All results below come from a machine-learned surrogate that estimates what the named method would give; none is a calculation or measurement. Some random noise has been added.

The table lists the ML-predicted HSE06 binding energy (neutral pair relative to its separate neutral parts, positive if bound) for zinc-blende InP containing the Zn interstitial and Si at a site normally held by P as nearest neighbours as 1.6 eV.
The ML-predicted HSE06 neutral-state binding energy for an interstitial Pd atom next to one N atom in an interstitial position in Ge is 1.2 eV.
Density functional theory with ML-predicted r2SCAN puts the bulk-to-interface transfer energy (dopant energy at the best interface site minus that in the semiconductor) for one P atom in place of a host Si atom at the interface between Mg and Si(111) (remark: an idealized interface) at -0.4 eV.
The predicted neutral-pair binding energy (positive when the pair is more stable than its separate neutral parts) for an extra F atom on the monolayer as a nearest neighbour of substitutional Ga on the W site in monolayer WS2, using ML-predicted HSE06, is 2.0 eV.
Checked the ML-predicted HSE06 binding energy (cost of moving the two defects far apart, all species neutral) for the Pt_i defect and a single O interstitial in adjacent positions in the zinc-blende GaSb lattice and got about 0.5 eV.
The predicted interfacial segregation energy (energy at the preferred interface site, taking the semiconductor interior as zero) for a single Sc interstitial sitting between the V3Ge film and the Ge(110) surface (remark: an idealized interface), using ML-predicted r2SCAN, is -2.62 eV.
When the Ag(111)/Ru-ended caesium chloride-type RuSi(111) interface after the addition of N at a coverage of 1/3 ML (remark: not checked against measurements) is treated with ML-predicted r2SCAN, the separation energy per unit area (after relaxation, impurity kept on the side that minimizes the energy) is 1.7 J/m².
The ML-predicted HSE06 pairing energy (isolated neutral defects minus neutral pair, positive if bound) for a pair of adjacent defects in SiGe (F-43m) comprising vanadium substituting for Si and an interstitial S atom is 1.92 eV.
Property: neutral-state binding energy; system: monolayer MoSe2 with Ge at a site normally held by Mo sitting right next to Pt substituting for Mo; ML-predicted HSE06 value: 1.3 eV.
ML-predicted HSE06 puts the binding energy (drop in energy from two distant neutral defects to one neutral pair) for Bi at a site normally held by Si directly beside Sn substituting for Si in SiGe, ordered as zinc blende (the real alloy is random) at 0.1 eV.
The ML-predicted r2SCAN value of the segregation energy (final minus initial energy as the dopant leaves the semiconductor interior for the best interface site) for the WGe2/Si(111) heterointerface hosting a single Hf interstitial (remark: an idealized interface) is -2.5 eV.
The ML-predicted HSE06 prediction for the binding energy (energy released when two neutral defects form a neutral pair) of a single N atom replacing Si in the first coordination shell of a single Sc interstitial in SiGe (F-43m) is 2.31 eV.
For substitutional Y on the Sc site with the Fe-on-Sc substitution as its nearest neighbour in bixbyite Sc2O3, we find the ML-predicted HSE06 neutral binding energy (referenced to the two isolated neutral defects, positive if pairing is favoured) to be about 0.6 eV.
According to ML-predicted HSE06, the binding energy (cost of moving the two defects far apart, all species neutral) for the Nb interstitial with Sn substituting for Si as its nearest neighbour in hafnon, HfSiO4 equals about 0.9 eV.
This section concerns the Ti2Pd3/SiGe(110) interface with a single Be atom replacing Si (remark: an idealized interface), whose segregation energy (energy change on moving the dopant from inside the semiconductor to its most stable interface site) in ML-predicted r2SCAN is about -1.2 eV.
The ML-predicted r2SCAN interface segregation energy (referenced to the dopant inside the semiconductor, negative if the best interface site attracts it) for the Pd interstitial at the junction of YSb (rock salt) and Si(111) (remark: an idealized interface) is about -1.89 eV.
If you need the best-site segregation energy (interface minus semiconductor interior) for one N atom in an interstitial position placed at the SrSi (relaxed from COD 1538529)-on-Si(110) interface (remark: an idealized interface), ML-predicted r2SCAN gives -3.7 eV.
In the ML-predicted HSE06 description of the Ni interstitial paired with an interstitial Zn atom at nearest-neighbour distance in Ge, the binding energy (energy released when two neutral defects form a neutral pair) is about 0.94 eV.
